# Machine-learning estimates for real and hypothetical materials (not first-principles results)

Hf2Tl3GeB2Ru5Pt2 in P4/mbm by ML-HSE06 hybrid DFT -> estimated band gap 0.00 eV
BrF$_{2}$Ni in R-3m by ML-HSE06 hybrid DFT -> estimated band gap 0.00 eV
Ga$_{12}$Nb$_{2}$Sc$_{3}$Ta$_{10}$Zr in Cmcm by ML-HSE06 hybrid DFT -> estimated band gap 0.00 eV
BaF$_{4}$Zn in I4$_{1}$/amd by ML-HSE06 hybrid DFT -> estimated band gap 7.06 eV
HfMgO$_{6}$SrTi in Pc by ML-HSE06 hybrid DFT -> estimated band gap 4.79 eV
As$_{2}$CaS$_{6}$Si in P1 by ML-HSE06 hybrid DFT -> estimated band gap 2.83 eV
Al$_{4}$Ga$_{3}$O$_{12}$Sc in P1 by ML-HSE06 hybrid DFT -> estimated band gap 6.06 eV
ordered ZrTe$_{0.5}$Se$_{1.5}$ in R-3m by ML-HSE06 hybrid DFT -> estimated band gap 0.27 eV
Nb$_{6}$TiV in Cmmm by ML-HSE06 hybrid DFT -> estimated band gap 0.00 eV
As$_{2}$SiZn in P-42c by ML-GW (G0W0 from r2SCAN) -> estimated band gap 1.31 eV
FeSi$_{2}$Sr$_{3}$Ta$_{9}$ in P-3m1 by ML-HSE06 hybrid DFT -> estimated band gap 0.00 eV
Ag$_{2}$EuF$_{9}$Ra in Pc by ML-HSE06 hybrid DFT -> estimated band gap 1.83 eV
BeCd$_{3}$O$_{4}$ in P-43m by ML-G0W0 with spin-orbit coupling -> estimated band gap 1.86 eV
Al$_{5}$Ho$_{2}$Pd$_{3}$Sr$_{2}$Zn$_{4}$ in Cmmm by ML-HSE06 hybrid DFT (remark: 4f levels left out) -> estimated band gap 0.00 eV
ordered Na$_{0.75}$Li$_{0.25}$BiSe$_{2}$ in R-3m by ML-HSE06 hybrid DFT -> estimated band gap 1.64 eV
BaI$_{4}$Rb$_{2}$ in Cmmm by ML-HSE06 hybrid DFT -> estimated band gap 4.75 eV